Output of a DFT surrogate for known or invented materials.

We ran ML-r²SCAN+U on Cd3Ni4V(SO4)8 (space group C2/m) and found that its formation energy per atom is -1.6 eV atom⁻¹.
We ran ML-r2SCAN on PdSn5O12 (space group P2/m, no. 10) and found that its formation energy per atom is -1.6 eV atom⁻¹.